Values estimated by a neural network for known or invented materials (not calculations).

ML-DFT-r2SCAN run on Sc4SiN2S in No. 187 finished: formation energy = -1.73 eV/atom
ML-DFT-r2SCAN run on Y8Ga10Fe9Ir9 in C2221 finished: formation energy = -0.60 eV/atom